Surrogate-model predictions

[ML-estimated HSE06] diamond cubic Si, Sn on a lattice site next to Au on a lattice site (Sn(Si)–Au(Si)) (remark: shallow levels aren't counted): transition level above valence band (0/-1) = 0.67 eV
[ML-estimated HSE06] α-Al2O3 (space group R-3c), Ga on Al's site next to interstitial Cl: binding energy (positive if they attract) (Ga_Al(0) + Cl_i(0) → Ga_Al–Cl_i(0)) = 0.21 eV
[ML-predicted HSE06] monoclinic HfO2 (space group P21/c), Ag on Hf's site next to Si on Hf's site: binding energy (positive if they attract) (between neutral defects) = 1.13 eV
[ML-predicted HSE06] α-quartz SiO2 (space group P3221), Be at an interstitial site next to substitutional Cu on the Si site (Be(i)–Cu(Si)): binding energy (positive if they attract) (Cu_Si(-3) + Be_i(0) → Cu_Si–Be_i(-3)) = 1.65 eV
[estimated HSE06] wurtzite GaN (space group P63mc), Li at an interstitial site next to substitutional La on the Ga site (Li(i)–La(Ga)): binding energy (positive if they attract) (La_Ga(0) + Li_i(+1) → La_Ga–Li_i(+1)) = 0.19 eV
[ML-HSE06] zinc-blende GaAs (space group F-43m), Ga on As's site next to Ti on Ga's site: binding energy (positive if they attract) (Fermi level at mid-gap) = 1.03 eV
[estimated r²SCAN] tetragonal ZrO2 (space group P42/nmc), interstitial vanadium diffusion, q=0: migration barrier = 1.93 eV
[surrogate HSE06] beta-Ga2O3 (space group C2/m), Ga on O's site next to Y on Ga's site: binding energy (positive if they attract) (Fermi level at the conduction band's bottom) = -0.06 eV
[ML-HSE06] Ge-I, Cu on a lattice site next to Cl on a lattice site (Cu(Ge)–Cl(Ge)): binding energy (positive if they attract) (Cl_Ge(+1) + Cu_Ge(-1) → Cl_Ge–Cu_Ge(0)) = 2.55 eV
[ML-HSE06] c-In2O3, Fe at an interstitial site next to substitutional As on the O site (Fe(i)–As(O)): binding energy (positive if they attract) (As_O(+1) + Fe_i(+2) → As_O–Fe_i(+3)) = 0.13 eV
[surrogate HSE06] wurtzite ZnO (space group P63mc), interstitial Si (Si(i)) diffusion, q=0: migration barrier = 0.98 eV
[estimated HSE06] 4H-SiC, N at an interstitial site next to substitutional Sc on the Si site (N(i)–Sc(Si)): binding energy (positive if they attract) (Sc_Si(-1) + N_i(0) → Sc_Si–N_i(-1)) = 0.58 eV
[estimated HSE06] 2H-WS2 (space group P63/mmc), N at an interstitial site next to Fe at an interstitial site (N(i)–Fe(i)) (remark: shallow levels aren't counted): transition level below conduction band (+1/0) = 0.49 eV
[ML-HSE06] rutile (TiO2), substitutional Sr on the Ti site next to substitutional Mg on the Ti site (Sr(Ti)–Mg(Ti)): binding energy (positive if they attract) (Mg_Ti(-2) + Sr_Ti(0) → Mg_Ti–Sr_Ti(-2)) = 0.41 eV
[ML-estimated HSE06] h-BN (space group P63/mmc), substitutional Sb on the B site next to antisite B on the N sublattice (Sb(B)–B(N)) (remark: shallow levels aren't counted): transition level above valence band (-1/-2) = 5.07 eV
[ML-predicted r²SCAN] zinc-blende CdTe (space group F-43m), vacancy-mediated S diffusion on the Te sublattice, q=+2: migration barrier = 1.12 eV
[estimated HSE06] indium gallium zinc oxide InGaZnO4 (space group P2/m), substitutional W on the Zn site next to substitutional Hf on the In site (W(Zn)–Hf(In)), atomically ordered alloy (remark: shallow levels aren't counted): transition level above valence band (+5/+4) = 1.36 eV
[ML-predicted HSE06] beta-Si3N4, substitutional Sn on the Si site next to substitutional Re on the Si site (Sn(Si)–Re(Si)) (remark: shallow levels aren't counted): transition level above valence band (0/-1) = 3.86 eV
[ML-estimated HSE06] antiferrodistortive SrTiO3, substitutional Sc on the Sr site next to substitutional Fe on the Ti site (Sc(Sr)–Fe(Ti)) (remark: shallow levels aren't counted): transition level above valence band (+3/+2) = 0.38 eV
[surrogate HSE06] ordered Hf0.5Zr0.5O2 (space group Pc), Zr self-interstitial next to substitutional Ta on the Hf site (Zr(i)–Ta(Hf)), atomically ordered alloy (remark: shallow levels aren't counted): transition level above valence band (+3/+2) = 3.94 eV
[estimated HSE06] magnesium oxide MgO (space group Fm-3m), H at an interstitial site next to substitutional As on the Mg site (H(i)–As(Mg)) (remark: shallow levels aren't counted): transition level above valence band (-1/-2) = 5.64 eV
[surrogate r²SCAN] zinc-blende GaP (space group F-43m), interstitial Ta (Ta(i)) diffusion, q=0: migration barrier = 1.55 eV
[surrogate HSE06] HfSiO4 (space group I41/amd), substitutional Fe on the Hf site next to substitutional F on the O site (Fe(Hf)–F(O)) (remark: shallow levels aren't counted): transition level above valence band (0/-1) = 3.64 eV
[surrogate r²SCAN] bulk 2H-WSe2 (space group P63/mmc), interstitial Sb (Sb(i)) diffusion, q=+1: migration barrier = 1.16 eV
[ML-predicted HSE06] diamond (C), vanadium at an interstitial site next to O on a lattice site: binding energy (positive if they attract) (O_C(0) + vanadium_i(0) → O_C–vanadium_i(0)) = 5.27 eV